Estimated by a model fitted to DFT

Within estimated r2SCAN+rVV10, LaOCl(001) [P4/nmm] on a PdP2O6(010) [Pmna] substrate is found to have a separation work of 0.31 J m⁻².
Within estimated r2SCAN+rVV10, the Li(110)–LiF(110) (rock salt type) interface (remark: this method failed a lab check: a work of adhesion's change between two substrates) is found to have an ideal work of separation (W_sep) of 0.8 J m⁻².
Within estimated r2SCAN+rVV10, ZnGeAs2(110) [I-42d] on a Co3O4(110) [Fd-3m] substrate is found to have a separation work of 1.72 J m⁻².
VIr3(111) [Pm-3m] on a LaAlO3(110) [Pm-3m] substrate was studied in estimated r2SCAN+rVV10 (remark: this method failed a lab check: work of separation), where its separation work equals 1.58 J m⁻².
Ti3SiC2(0001) [P6_3/mmc] on a ZrB2(10-11) [P6/mmm] substrate was studied in estimated r2SCAN+rVV10, where its separation work equals 3.97 J m⁻².
Within estimated r2SCAN+rVV10, the Sb(0001)–NiGe(111) (MnP type) interface (remark: this method has passed no lab check, and failed one on pairs that react) is found to have an ideal work of separation (W_sep) of 0.85 J m⁻².
P63/mmc Ru(10-10) on R-3m NaYS2(10-14) was studied in estimated r2SCAN+rVV10 (remark: this method failed a lab check: work of separation), where its separation work equals 1.65 J m⁻².
Cd(0001) [P6_3/mmc] on a TaGe2(0001) [P6_222] substrate was studied in estimated r2SCAN+rVV10, where its separation work equals 1.56 J m⁻².
Within estimated r2SCAN+rVV10, In(001) [I4/mmm] on a Nb(110) [Im-3m] substrate is found to have a separation work of 2.59 J m⁻².
PbTiO3(100) [P4mm] on a Cu2CdGeS4(010) [Pmn2_1] substrate was studied in estimated r2SCAN+rVV10, where its separation work equals 0.53 J m⁻².
Within estimated r2SCAN+rVV10, Pm-3m ZrRu(100) on P42/mnm Bi2MgO6(110) (remark: this method failed a lab check: work of separation) is found to have a separation work of 8.95 J m⁻².
LaCrO3(001) [Pnma] on a SiC(110) [F-43m] substrate was studied in estimated r2SCAN+rVV10, where its separation work equals 3.82 J m⁻².
BaHCl(001) [P4/nmm] on an In2O3(100) [Ia-3] substrate was studied in estimated r2SCAN+rVV10, where its separation work equals 0.86 J m⁻².
Within estimated r2SCAN+rVV10, TbHg(111) [Pm-3m] on a Xe(111) [Fm-3m] substrate (remark: this method failed a lab check: work of separation) is found to have a separation work of 0.45 J m⁻².
Pt2Te3(0001) [R-3m] on a Zr5Si3(0001) [P6_3/mcm] substrate was studied in estimated r2SCAN+rVV10, where its separation work equals 1.99 J m⁻².
P63/mcm Sc5Si3(0001) on Cmcm CaAg(010) was studied in estimated r2SCAN+rVV10, where its separation work equals 1.56 J m⁻².
Within estimated r2SCAN+rVV10, Ni3Ge(100) [Pm-3m] on a CaTi2O4(001) [Cmcm] substrate is found to have a separation work of 2.64 J m⁻².
P4/mmm PdHg(110) on C2/m CuAl(11-2) was studied in estimated r2SCAN+rVV10, where its separation work equals 2.38 J m⁻².
Within estimated r2SCAN+rVV10, Nb4N5(001) [I4/m] on a Hf(10-10) [P6_3/mmc] substrate is found to have a separation work of 4.35 J m⁻².
Within estimated r2SCAN+rVV10, ZrB2(0001) [P6/mmm] on an ErMg(100) [Pm-3m] substrate is found to have a separation work of 4.47 J m⁻².
P63/mmc Cr2AlC(10-10) on Pnma MgB4(001) was studied in estimated r2SCAN+rVV10 (remark: this method failed a lab check: work of separation), where its separation work equals 2.05 J m⁻².
Within estimated r2SCAN+rVV10, Pm-3m Sc3InN(100) on P-421m BaS3(001) (remark: this method failed a lab check: work of separation) is found to have a separation work of 3.66 J m⁻².
P-6m2 MoC(10-10) on Pm-3m NbIr3(100) was studied in estimated r2SCAN+rVV10, where its separation work equals 5.75 J m⁻².
Ti(10-10) [P6_3/mmc] on a MoGe2(100) [Pnma] substrate was studied in estimated r2SCAN+rVV10, where its separation work equals 4.26 J m⁻².
Within estimated r2SCAN+rVV10, the Ir(111)–CaTiO3(100) (orthorhombic perovskite type) interface (remark: this method failed a lab check: a work of adhesion's change between two substrates) is found to have an ideal work of separation (W_sep) of 1.06 J m⁻².
Within estimated r2SCAN+rVV10, Fm-3m Rh2P(111) on P63/mmc CuS(0001) is found to have a separation work of 2.18 J m⁻².
Within estimated r2SCAN+rVV10, Cu2GeTe3(010) [Imm2] on a Cu2CdGeTe4(110) [I-42m] substrate (remark: this method failed a lab check: work of separation) is found to have a separation work of 0.64 J m⁻².
Within estimated r2SCAN+rVV10, Bi(0001) [R-3m] on a CsICl2(12-32) [R-3m] substrate (remark: this method failed a lab check: work of separation) is found to have a separation work of 0.24 J m⁻².
V(111) [Im-3m] on an Au(111) [Fm-3m] substrate was studied in estimated r2SCAN+rVV10, where its separation work equals 3.62 J m⁻².
Within estimated r2SCAN+rVV10, P6/mmm HfB2(0001) on Fd-3m Pd13Te3(111) is found to have a separation work of 4.83 J m⁻².
Within estimated r2SCAN+rVV10, P6/mmm YSi2(10-10) on F-43m DyNiSb(100) (remark: this method failed a lab check: work of separation) is found to have a separation work of 2.18 J m⁻².
Within estimated r2SCAN+rVV10, Pm-3m CoAl(110) on P63/m Ti3Se4(10-10) is found to have a separation work of 1.67 J m⁻².